* glassy Se50Te35As15: ML-r²SCAN with HSE06's shift (remark: a learned potential made the glass; this method failed a lab check) predicted Tauc gap energy ET 0.9 eV
* nickel(111) deposited on molybdenum monocarbide (10−11): ML-r²SCAN+rVV10 (remark: this method failed a lab check) work of separation 4.1 J m⁻²